ML-r²SCAN gives monoclinic Cu4MnSn (space group C2/m, monoclinic) an abs. cross section per particle volume (small sphere in water, 700–1350 nm) of 4.10 μm²/μm³.
ML-r²SCAN predicts that monoclinic BGe15Ta32 (space group Cm, monoclinic) has a volume of 16.5 A^3/atom.
ML-r²SCAN predicts that orthorhombic CuSe5Sr2Zr (space group Cmc2_1, orthorhombic) has a ΘCW of 5 K.
ML-HSE predicts that monoclinic Ca4I5Sb (space group C2/m, monoclinic) has an estimated electronic band gap Eg with SOC included of 2.00 eV.
ML-r²SCAN predicts that Zr2Cr2Mo3N5 (space group I4/mmm) has a net magnetic moment μ of 0.000 μ_B/atom.
ML-r²SCAN predicts that ThNiPt2 (space group P4/mmm) has a density of states at the Fermi level with spin-orbit coupling of 0.306 per eV per atom.
ML-HSE gives tetragonal strontium magnesium molybdate a birefringence of 0.004.
ML-r²SCAN predicts that Ti3Ga (space group P63/mmc) has a net magnetic moment μ of 0.000 μ_B/atom.
ML-r²SCAN predicts that YPt4In6 (space group I-42m) has a lowest bare plasma energy over all polarisations of 2.38 eV.
ML-r²SCAN gives rhombohedral scandium borate (space group R-3c, rhombohedral) a dE_g/dP of 23 meV/GPa.
ML-r²SCAN predicts that monoclinic Ge6La3Pd2Sr (space group C2/m, monoclinic) has an ε″ (interband, 0.75 eV) of 31.4.
ML-HSE gives orthorhombic Ba2MgS5Zr (space group Cmc2_1, orthorhombic) an estimated smallest direct band-gap energy Eg,dir of 2.10 eV.